Compound, Theory, Density ρ [g/cc]
a-Ga4Si55Te26Se15 (at.%), an ML model of a learned potential, 3.8
a-(Y2O3)0.55(Ta2O5)0.252(GeO2)0.198, an ML model of a learned potential, 5.8
amorphous Ge50Te31Se19, an ML model of a learned potential, 5.1
a-La0.64Si0.36O0.948N0.488, an ML model of a learned potential, 5.3